Estimated by a model fitted to DFT

Q: What does surrogate r2SCAN+rVV10 give for hexagonal MnBi(10-10) on an orthorhombic Ru2Si(010) substrate?
A: The interface separation energy is 2.28 J/m2.